Estimated by a model fitted to DFT

When Fm-3m LiCl(100) on P-31m CaSb2O6(10-12) is calculated with ML-estimated r²SCAN+rVV10, the interface separation energy is 0.64 J m⁻².
We ran ML-estimated r²SCAN+rVV10 on Pm-3m MgAg(110) on P6/mmm TaB2(10-12) and found that its interface separation energy is 2.39 J m⁻².
When α-W (110) covered by hexagonal NdGa$_2$ (10$\bar{1}$1) is calculated with ML-estimated r²SCAN+rVV10, the interface separation energy is 3.5 J m⁻².
When L21 Co$_2$MnGe (100) covered by cubic TaC (100) is calculated with ML-estimated r²SCAN+rVV10, the interface separation energy is 3.52 J m⁻².
We ran ML-estimated r²SCAN+rVV10 on cubic SrSe (100) covered by fcc Pd (110) (remark: this method failed a lab check: work of separation) and found that its interface separation energy is 1.45 J m⁻².
We ran ML-estimated r²SCAN+rVV10 on cubic KCl (100) covered by tetragonal MgF$_2$ (100) and found that its interface separation energy is 0.38 J m⁻².
When cubic FeCo (110) covered by cubic Ti$_2$C (110) is calculated with ML-estimated r²SCAN+rVV10, the interface separation energy is 3.5 J m⁻².
When cubic YB$_{12}$ (100) covered by hexagonal MgB$_2$ (0001) is calculated with ML-estimated r²SCAN+rVV10, the interface separation energy is 4.13 J m⁻².
We ran ML-estimated r²SCAN+rVV10 on cubic InSb (110) covered by tetragonal Zr$_5$Te$_4$ (100) (remark: this method failed a lab check: work of separation) and found that its interface separation energy is 0.45 J m⁻².
We ran ML-estimated r²SCAN+rVV10 on P21/m MoTe2(001) on I-42d AgGaTe2(101) (remark: this method failed a lab check: work of separation) and found that its interface separation energy is 0.24 J m⁻².
When cubic Nb$_3$Ge (110) covered by bcc Cs (110) is calculated with ML-estimated r²SCAN+rVV10, the interface separation energy is 1 J m⁻².
We ran ML-estimated r²SCAN+rVV10 on orthorhombic Ca$_2$SiO$_4$ (100) covered by cubic Ni$_3$Ge (110) (remark: this method failed a lab check: work of separation) and found that its interface separation energy is 1.58 J m⁻².
When Pm-3n Mo3Ga(110) on Fm-3m HoN(100) is calculated with ML-estimated r²SCAN+rVV10 (remark: this method failed a lab check: work of separation), the interface separation energy is 2.71 J m⁻².
When I4/mcm CuAl2(211) on Cmcm TiSi2(001) is calculated with ML-estimated r²SCAN+rVV10, the interface separation energy is 2.41 J m⁻².
We ran ML-estimated r²SCAN+rVV10 on trigonal Sc$_2$C (0001) covered by cubic Pd$_{13}$Te$_3$ (111) and found that its interface separation energy is 3.7 J m⁻².
We ran ML-estimated r²SCAN+rVV10 on TiO₂(100) (P4₂/mnm)/rhombohedral LiCoO₂(0001) and found that its interface separation energy is 0.75 J m⁻².